Machine-learning estimates, not calculations

TaB2(0001) on top of CaZn2As2(0001) was studied in ML-r²SCAN+rVV10 (remark: this method failed a lab check: work of separation), where its work of separation equals 2.6 J/m².

Within ML-r²SCAN+rVV10, NaCl(110) on top of La2TiO5(001) is found to have a work of separation of 0.8 J/m².

Fm-3m PbTe(111) on Fddd RuAl2(001) was studied in ML-r²SCAN+rVV10, where its work of separation equals 1 J/m².

Within ML-r²SCAN+rVV10, CuAu(110) on top of WB2(0001) is found to have a work of separation of 4.2 J/m².

Within ML-r²SCAN+rVV10, Pnma IrGe(001) on Pm-3n Nb3Au(100) is found to have a work of separation of 4 J/m².

Within ML-r²SCAN+rVV10, P4/mmm CoPt(001) on Pnma PdGe(011) is found to have a work of separation of 3 J/m².

Within ML-r²SCAN+rVV10, Pt(110) on top of Sc2Si2O7(110) (remark: this method failed a lab check: work of separation) is found to have a work of separation of 1.1 J/m².

Os(0001) bonded to wolframite-structured InTaO4(010) was studied in ML-r²SCAN+rVV10 (remark: this method failed a lab check: a work of adhesion's change between two substrates), where its work of separation equals 1.9 J/m².